VGe$_{2}$/BAs(001); ML-r2SCAN with HSE06 band edges (remark: this method failed a lab check); electron barrier: 1.3 eV
ZrIr$_{2}$/diamond(111); ML-r2SCAN with HSE06 band edges (remark: this method failed a lab check); electron barrier: 4.1 eV
Y5Sn3 on CdZnTe2(110); ML-r2SCAN with HSE06 band edges (remark: this method failed a lab check); electron barrier: 0.2 eV
RhPb/Si(110); ML-r2SCAN with HSE06 band edges (remark: this method failed a lab check); electron barrier: 0.6 eV
ScRe$_{2}$/AlN(000-1); ML-r2SCAN with HSE06 band edges (remark: this method failed a lab check); electron barrier: 1.0 eV
Gd3Si5 on AlN(10-10); ML-r2SCAN with HSE06 band edges (remark: this method failed a lab check; 4f levels left out); electron barrier: 2.4 eV
VPt/AlSb(001); ML-r2SCAN with HSE06 band edges (remark: this method failed a lab check); electron barrier: 1.1 eV
BaSi/AlGaN$_{2}$(000-1); ML-r2SCAN with HSE06 band edges (remark: this method failed a lab check); electron barrier: 2.3 eV